Neural-network predictions for materials that may not exist (not first-principles results).

Compound	Symmetry	System	Functional	Remark	Result
Rb₂LaYTe₄	P2/m	-	ML-HSE06 hybrid DFT	-	estimated electronic band gap 2.11 eV
a-Hf₀.₇₂Mg₀.₁₆Zr₀.₁₂O₁.₄₃N₀.₂₇	-	-	ML-r2SCAN meta-GGA	a learned potential made the glass	dielectric constant κ (static) 20.7
Cu3MoO5(SO4)	Pnma	(001) surface, from the bulk band edges	ML-r2SCAN+U	-	valence band maximum below the vacuum level 7.62 eV
NbV3Fe3Co	P-4m2	-	ML-r2SCAN meta-GGA	-	ωp 3.62 eV